These calculated values have been blurred a little, so none is exact

monoclinic HfO2 (P21/c, no. 14), bromine hopping between interstitial positions, singly negative / approximate DFT (r2SCAN) (remark: The r2SCAN search in 240 sites also met a path whose top is at only about 1.2 eV) / E_m in the (1 0 0) plane 1.21 eV
rutile TiO2 (P42/mnm, no. 136), zinc hopping between interstitial positions, doubly positive / approximate hybrid DFT (HSE06) / ΔE_m ([0 0 1] direction) 0.51 eV
ZnO (P63mc), Pt migration by the interstitial mechanism, wurtzite, charge 0 / approximate DFT (r2SCAN) / E_m in the (0 0 1) plane 1.48 eV
fcc Ag (Fm-3m, no. 225), vacancy-assisted diffusion of substitutional titanium on silver sites / approximate DFT (r2SCAN) / barrier to long-range migration in three dimensions 0.66 eV
corundum Al2O3 (R-3c, no. 167), vacancy-assisted diffusion of substitutional carbon on oxygen sites, doubly negative / approximate DFT (r2SCAN) (remark: At the highest saddle the closed shell isn't the lowest electronic state) / barrier to long-range migration in three dimensions 4.81 eV
BN (P63/mmc), He migration by the interstitial mechanism, hexagonal, charge 0 / approximate DFT (r2SCAN) / E_m in the (0 0 1) plane 0.11 eV
AlAs (F-43m), Sc migration by the vacancy mechanism, zinc-blende, on Al's site, paired with a vacancy of Al, charge -3 / approximate hybrid DFT (HSE06) / barrier to long-range migration in three dimensions 1.8 eV
AlN (P63mc), Ag migration by the interstitial mechanism, wurtzite, charge +1 / approximate DFT (r2SCAN) / E_m in the (0 0 1) plane 0.96 eV
rutile GeO2 (P42/mnm, no. 136), vacancy-assisted diffusion of substitutional zirconium on germanium sites, net charge -4 / approximate hybrid DFT (HSE06) / ΔE_m ([1 1 0] direction) 3.62 eV
bixbyite Y2O3 (Ia-3, no. 206), arsenic hopping between interstitial positions, singly negative / approximate DFT (r2SCAN) / barrier to long-range migration in three dimensions 1.01 eV
fcc Au (Fm-3m, no. 225), vacancy-assisted diffusion of substitutional manganese on gold sites / approximate DFT (r2SCAN) / barrier to long-range migration in three dimensions 0.87 eV
La2O3 (P-3m1), F migration by the vacancy mechanism, hexagonal, on O's site, paired with a vacancy of O, charge +1 / approximate hybrid DFT (HSE06) (remark: At the highest saddle the closed shell isn't the lowest electronic state; In r2SCAN a state with 2 unpaired electrons is lower at the lowest form or the saddle, and no path was calculated in it) / E_m in the (0 0 1) plane 1.87 eV
zircon-type ZrSiO4 (I41/amd, no. 141), carbon hopping between interstitial positions, net charge +4 / approximate DFT (r2SCAN) / ΔE_m ([0 0 1] direction) 2.25 eV
bulk 2H-MoS2 (P63/mmc, no. 194), palladium hopping between interstitial positions, net charge 0 / approximate hybrid DFT (HSE06) / E_m in the (0 0 1) plane 1 eV
bcc Ta (Im-3m, no. 229), vacancy-assisted diffusion of substitutional silver on tantalum sites / approximate DFT (r2SCAN) / barrier to long-range migration in three dimensions 0.98 eV
α-quartz SiO2 (P3221, no. 154), vacancy-assisted diffusion of substitutional sulfur on oxygen sites, net charge 0 / approximate DFT (r2SCAN) (remark: At the highest saddle the closed shell isn't the lowest electronic state) / ΔE_m ([0 0 1] direction) 5.31 eV